Estimates only: a machine-learned model predicted what each named method would give, and no value below is a calculation or measurement. Some random noise has been added.

The full dissociation energy (cost of separating the cluster into a vacancy and individual dopants, all neutral) for the vacancy-dopant cluster As3V in Si (Fd-3m), according to ML-HSE06, is about 5.38 eV.
For Hf at an interstitial site held at the vacancy-centred C2V cluster in germanium, the capture energy (drop in energy on adding one neutral interstitial to the neutral cluster) at the ML-HSE06 level of theory is 5.84 eV.
The table lists the ML-HSE06 neutral binding energy (referenced to the two isolated neutral defects, positive if pairing is favoured) for a single S atom replacing Si directly beside Nb substituting for Si in silicon as 2.0 eV.
The interstitial-to-cluster binding energy that ML-HSE06 assigns to Ta at an interstitial site held at a vacancy whose nearest neighbours include two Al in Ge (Fd-3m) (remark: all defects neutral) is 2.4 eV.
For one Co atom in an interstitial position next to S on the Si sublattice in SiGe (F-43m) (remark: all defects neutral), the ML-HSE06 defect-pair binding energy is 1.0 eV.
Estimated binding energy of the added interstitial for an extra Ti atom between lattice sites trapped by a monovacancy with one Mg substituted in its first shell in Ge (Fd-3m) (remark: all defects neutral) (ML-HSE06): 2.3 eV.
Property: defect binding energy (pair and separate parts all uncharged, positive means bound); system: a defect pair in SiGe, ordered as zinc blende (the real alloy is random) with Se at a site normally held by Ge next to a single Cr atom replacing Ge; ML-HSE06 value: 1.4 eV.
What does ML-HSE06 give for the binding energy (separated minus paired, all defects neutral) of the Br_Si substitutional defect directly beside Sc at a site normally held by Si in SiGe (F-43m)? 1.5 eV.
We consider a complex of one vacancy and three Al and one Sn on adjoining lattice sites in Si (remark: all defects neutral), for which the ML-HSE06 total vacancy-dopant binding energy is about 4.7 eV.
Note on the defect in Si (Fd-3m) made by adding the Co interstitial to a monovacancy with one C substituted in its first shell: interstitial detachment energy (cost of moving the added interstitial far from the cluster, all species neutral) with ML-HSE06 is 4.05 eV.
For a system consisting of an extra Ti atom between lattice sites in the first coordination shell of interstitial Co in Ge (remark: all defects neutral), the ML-HSE06 pairwise binding energy is 1.8 eV.
In this work, the pairwise binding energy for the 1NN complex of a single vanadium atom replacing Si with Na occupying one Si site in silicon (remark: all defects neutral) at the ML-HSE06 level is 3.1 eV.
